Estimated by a model fitted to DFT

According to surrogate HSE, F on N's site next to Sn on Ga's site in wurtzite GaN in P63mc (remark: shallow levels aren't counted) has a charge-state transition level (+3/+1) referenced to the VBM of 1.44 eV.